At the ML-r²SCAN+U and HSE06 level, defect spinel Zn2Ti3O8 shows an ε_inf of 4.45.
At the ML-DFT-HSE06 level, Sr3Gd3Ge2SbO14 (space group Pnma, No. 62) shows an ε_inf of 3.41.
According to ML-HSE06, on the structure from r²SCAN+U, Li6Mg3CrGe2O12 (space group Pm, No. 6) has an ε_inf of 2.87.
According to ML-DFT-r2SCAN, NaSrI2Br (space group Pnma, No. 62) has a clamped-ion permittivity ε_∞ computed with the r2SCAN functional of 3.24.
At the ML-HSE06, on the structure from r²SCAN+U level, Ru2O2(SO4) (space group P21/c, No. 14) shows an ε_inf of 6.84.
At the ML-DFT-r2SCAN level, Rb4Cd2SiSb2O11 (space group P1, No. 1) shows a clamped-ion permittivity ε_∞ computed with the r2SCAN functional of 2.94.
At the ML-DFT-HSE06 level, Y11CrW12O48 (space group P2/m, No. 10) shows an ε_inf of 4.92.
At the ML-DFT-HSE06 level, BaRuI6 (space group P-31m, No. 162) shows an ε_inf of 5.72.
According to ML-DFT-HSE06, VCr2Cu7O15 (space group I41/amd, No. 141) has an ε_inf of 5.38.
According to ML-DFT-HSE06, LuZn3P3 (space group P63/mmc, No. 194) has an ε_inf of 10.6.
According to ML-DFT-r2SCAN, Ba3Pb2(CsO3)3Br (space group C2221, No. 20) has a clamped-ion permittivity ε_∞ computed with the r2SCAN functional of 3.66.
According to ML-DFT-r2SCAN, BaZn2Se2 (space group Pnma, No. 62) has a clamped-ion permittivity ε_∞ computed with the r2SCAN functional of 7.97.
According to ML-DFT-r2SCAN, Y8Cu3PdO16 (space group Imm2, No. 44) has an ε_inf of 5.00.
At the ML-DFT-HSE06 level, BaMgSbBr (space group P4/nmm, No. 129) shows an ε_inf of 6.12.
At the ML-DFT-r2SCAN level, MgBeGeHfN4 (space group Pc, No. 7) shows a clamped-ion permittivity ε_∞ computed with the r2SCAN functional of 5.30.
At the ML-DFT-r2SCAN level, TaO(AlO4) (space group P41212, No. 92) shows a clamped-ion permittivity ε_∞ computed with the r2SCAN functional of 3.89.